Machine-learning estimates, not calculations

Compound; Functional; Remark; Work of separation [J/m^2]
SrPd2(100)/Li3As(0001); surrogate r²SCAN+rVV10; this method failed a lab check: work of separation; 1.21
WN(10-10)/ZrSe3(101); surrogate r²SCAN+rVV10; this method failed a lab check: work of separation; 0.47